Machine-learning estimates, not calculations

Within ML-estimated r2SCAN, diffusing Lu interstitials with charge +1 in zinc-blende AlAs is found to have a rate-limiting migration barrier of 1.7 eV. Te interstitial in charge state +2 in α-Al2O3 was studied in ML-predicted r2SCAN, where its migration energy equals 2.45 eV. Within surrogate r2SCAN, W(i) [+4] in TiO2 (rutile) is found to have a long-range migration barrier of 1.75 eV. Within ML-predicted HSE06, C on O's site next to interstitial Cr in β-Ga2O3 [C2/m] is found to have a binding energy of the +2 complex of 0.9 eV. Ta migration by the interstitial mechanism in Ge [Fd-3m] (diamond-cubic, charge +1) was studied in surrogate r2SCAN, where its long-range migration barrier equals 1.56 eV. Within surrogate HSE06, a nearest-neighbor pair of interstitial potassium and an yttrium atom occupying a silicon site in α-quartz SiO2 [P3221] is found to have a binding energy (positive if they attract) (Fermi level at mid-gap) of 1.43 eV. Nb occupying one Hf site with K at a site normally held by Hf as its nearest neighbour in monoclinic HfO2 was studied in surrogate HSE06 (remark: shallow levels aren't counted), where its transition level below conduction band (+2/+1) equals 4.98 eV. Within ML-estimated HSE06, one Fe atom in an interstitial position directly beside a single Te atom replacing Si in silicon (remark: shallow levels aren't counted) is found to have a transition level below conduction band (+2/+1) of 0.58 eV. A complex of boron replacing a carbon atom and a hydrogen interstitial in C [Fd-3m] was studied in ML-predicted HSE06, where its pair binding energy (B_C(-1) + H_i(0) → B_C–H_i(-1)) equals -0.21 eV. Within estimated r2SCAN, the interstitial N atom in the +3 charge state in ZnO (wurtzite) is found to have a diffusion barrier of 1.33 eV. Within ML-predicted HSE06, the Ge_In-Be_i pair in bixbyite In2O3 [Ia-3] is found to have a neutral-state association energy of -0.17 eV. The B_C-Ge_C pair in 3C-SiC [F-43m] was studied in ML-estimated HSE06 (remark: shallow levels aren't counted), where its 0/-1 charge-state transition energy above the VBM equals 1.2 eV.